Estimates, from a fitted model

For each compound: ML-estimated band gap E_g [eV]; ML-estimated room-temperature thermal conductivity [W/(cm K)]; ML-estimated highest optical mode frequency [cm-1]; ML-estimated Debye temperature [K]
Ba2MgFe(SiO3)4 | 3.66, 0.0211, 1077, 470
In₂Er₆Dy₂S₁₅ | 2.02, 0.0112, 354, 270
Mo3I8 | 1.69, 0.0128, 241, 110
CuBiSeCl2 | 1.19, 0.0082, 255, 190
CsLi₀.₂₄W₁.₇₆O₆ | 3.50, 0.0156, 1042, 270
Ca₀.₈₈TiNi₀.₁₂O₃ | 2.83, 0.0307, 791, 630
Pb₀.₀₆Sn₀.₉₄Cl₂ | 3.73, 0.0070, 260, 160
Ru₆Eu₂S₁₁ [R3̄c, #167] | 0.50, 0.0342, 413, 330
PdGeAs | 0.73, 0.111, 274, 300
Mn₂.₅₈Ce₀.₄₂O₄ | 1.72, 0.0292, 663, 470
Mg₃Cs₂Ge₂S₈ | 3.55, 0.0108, 466, 230
Zn₀.₉₅S₀.₈₅Ga₀.₀₅P₀.₁₅ | 2.79, 0.0480, 393, 340
Ba3SnSb2S8 [Pnma] | 1.66, 0.0063, 373, 220
TaAg3Se4 | 2.26, 0.0097, 261, 140
Cs₃O₂As₀.₆Cr₀.₄Se₁₁ | 1.49, 0.0050, 600, 140
CrY₃S₆ | 1.40, 0.0139, 375, 340
MnRb₂Se₂O₆ [R3̄m, #166] | 4.10, 0.0135, 797, 280
Ga2GeS | 1.54, 0.0401, 326, 320
Bi₂Na₂SiS₆ | 1.79, 0.0067, 520, 210
Na₀.₅SiPb₁.₇₅S₃.₈O₀.₂ | 2.30, 0.0057, 677, 200
Dy4Se4O3 | 1.65, 0.0274, 468, 250
Ca3CdSi2Pd3O11 | 2.20, 0.0228, 928, 410
Ba₀.₃Sr₂.₇Bi₁.₀₆N₀.₉₇O₀.₀₅ | 0.86, 0.0121, 314, 240
Nd₂LiHO₃ | 3.69, 0.0242, 968, 420